Surrogate-model predictions for possibly hypothetical materials (not first-principles results):

With ML-HSE, we obtain for amorphous As47S47Se6 (remark: a learned potential made the glass) an estimated E<sub>gap</sub> (excl. tail states) of 2.46 eV.
Calculations on Ru<sub>7</sub>Sn (P-6m2) with ML-r²SCAN yield a K<sub>0</sub> of 288 GPa.
Calculations on KNb0.25Sb0.75O3/PbHfO3 on YInO3(001) with an ML model of a dielectric-dependent hybrid + SOC (remark: this method failed a lab check) yield a conduction band lineup (PbHfO<sub>3</sub> measured from KNb<sub>0.25</sub>Sb<sub>0.75</sub>O<sub>3</sub>) of 1.68 eV.
With ML-r²SCAN+rVV10, we obtain for a beryllium(0001)/niobium pentoxide (110) (B-type pentoxide structure) stack (remark: this method failed a lab check) an ideal work of separation of 1.04 J/m^2.